We used a machine-learned model to estimate what the named method would give for every value below; these are not calculations or measurements. Some random noise has been added.

Density functional theory with ML-r2SCAN puts the best-site segregation energy for the Sb_Si substitutional defect at the PdAs2/Si(001) interface (remark: an idealized interface) at -0.7 eV.
If you need the best-site segregation energy (interface minus semiconductor interior) for one S atom in place of a host Ge atom at the interface between Sc (hcp) and Ge(110) (remark: an idealized interface), ML-r2SCAN gives about -3.7 eV.
The segregation energy (best interface site versus semiconductor bulk, negative values favour pile-up) that ML-r2SCAN assigns to the Cl_i defect placed at the Hf3Ge2 (U3Si2 type)-on-Si(001) interface (remark: an idealized interface) is -3.80 eV.
The value we adopt for the ML-r2SCAN interface segregation energy of the Mo interstitial where Lu meets SiGe(110) (remark: an idealized interface) is -2.2 eV.
ML-r2SCAN predicts the segregation energy (final minus initial energy as the dopant leaves the semiconductor interior for the best interface site) for Pd at an interstitial site at the plane of contact between IrO2 and Si(111) (remark: an idealized interface) to be about -0.9 eV.
For Te at a site normally held by Si at the interface of PdH on Si(111) (remark: an idealized interface), we find the ML-r2SCAN bulk-to-interface segregation energy to be -1.8 eV.
Applied to a substitutional P atom in the interfacial region of FeB4 (relaxed from COD 1512396)/Si(110) (remark: an idealized interface), ML-r2SCAN gives the interface segregation energy (lowest-energy interface site minus semiconductor bulk site) as about -1.3 eV.
Turning to the Ga (α-gallium)/Si(110) interface with the Ru_i defect (remark: an idealized interface), the ML-r2SCAN segregation energy (final minus initial energy as the dopant leaves the semiconductor interior for the best interface site) amounts to -2.1 eV.
The table lists the ML-r2SCAN segregation energy (dopant energy at the best interface site minus that inside the semiconductor) for S at a site normally held by Si at the buried interface of ZrW2-covered Si(110) (remark: an idealized interface) as -2.69 eV.
In this work, the solute segregation energy (energy with the dopant at its preferred interface site less that with it in the semiconductor) for In substituting for Ge where Yb3Si5 meets Ge(001) (remark: an idealized interface) at the ML-r2SCAN level is -0.48 eV.
In ML-r2SCAN, the bulk-to-interface segregation energy associated with an interface between Pd and SiGe(110) containing a single Sb atom replacing Si (remark: an idealized interface) is -1.1 eV.
The dopant segregation energy (positive if the dopant prefers the semiconductor interior to every interface site) that ML-r2SCAN assigns to an interface between Lu3Si5 and Ge(001) containing one Ta atom in an interstitial position (remark: an idealized interface) is -3.6 eV.
The value we adopt for the ML-r2SCAN best-site segregation energy of Sb on the Si sublattice located at the SiGe(110)/Sc3Si5 (AlB2 type with ordered vacancies) boundary (remark: an idealized interface) is about -1.2 eV.
